formula  symmetry  system  theory  isotropic surface stress f (tensile positive) [N/m]
(101) Ca2NbRu2 surface  Immm, orthorhombic  -  ML-r2SCAN  1.56
Zr2CuB2  Cmmm  (201) surface  ML-r2SCAN  2.25
(211) Sr2Mg4Ge3O13 surface  Amm2, orthorhombic  -  ML-r2SCAN  0.24
(20-1) C7H3KN2O6 surface  C2/c, monoclinic  -  ML-r2SCAN  0.02
(10-110) SnAs2S4 surface  R-3m, rhombohedral  -  ML-r2SCAN+rVV10  -0.03
Fe2Co3  Fdd2  (010) surface  ML-r2SCAN  2.24
(10-10) ScMgMn2 surface  P63/mmc, hexagonal  -  ML-r2SCAN  0.49
(10-11) K4BeAs2 surface  R-3m, rhombohedral  -  ML-r2SCAN+rVV10  0.22
(001) YMoB4 surface  Pbam, orthorhombic  -  ML-r2SCAN  0.94
(110) Ti5IrSb2 surface  I4/mcm, tetragonal  -  ML-r2SCAN  1.46
LaAuIn5  P4/mmm  (112) surface  ML-r2SCAN  1.56
YPdTl  P-62m  (10-11) surface  ML-r2SCAN  0.99
(001) Be6Ga3As2PN12 surface  P-1, triclinic  -  ML-r2SCAN  0.37
(011) ScMgGe surface  Pnma, orthorhombic  -  ML-r2SCAN  0.98
(31-2) La2Cu2Te3 surface  C2/m, monoclinic  -  ML-r2SCAN  0.57
(1-11) BaP2H12 surface  P-1, triclinic  -  ML-r2SCAN+rVV10  0.15
(01-1) Y5(PO4)4 surface  P-1, triclinic  -  ML-r2SCAN+U  1.28
(001) Ca3Ru2O7 surface  Ccce, orthorhombic  -  ML-r2SCAN  0.52
CuAgIn4  P4/mmm  (001) surface  ML-r2SCAN  0.39
(111) Sc5NiZn4 surface  P4/mmm, tetragonal  -  ML-r2SCAN  1.25
(1-10) VNb2O6 surface  P-1, triclinic  -  ML-r2SCAN  0.62
(101) PtRh surface  I41/amd, tetragonal  -  ML-r2SCAN  2.12
(10-17) FeSb surface  R-3, rhombohedral  -  ML-r2SCAN  0.57
(110) BaAg surface  Pm-3m, cubic  -  ML-r2SCAN  0.45
(10-11) Rb3Nb3O6(BO3)2 surface  P-62m, hexagonal  -  ML-r2SCAN  1.19
V5Se2  I4/mmm  (114) surface  ML-r2SCAN+rVV10  0.43
MoLaBi2  P4/nmm  (102) surface  ML-r2SCAN+rVV10  0.91
(301) Cs3In2I7 surface  I4/mmm, tetragonal  -  ML-r2SCAN+rVV10  0.14
(001) Ca2GaSnAs surface  P21/m, monoclinic  -  ML-r2SCAN+rVV10  0.05
ZrMoSi  Pnma  (011) surface  ML-r2SCAN  1.63
(100) YCo2PN surface  Cmcm, orthorhombic  -  ML-r2SCAN  0.68
(001) PaAsTe surface  P4/nmm, tetragonal  -  ML-r2SCAN  2.13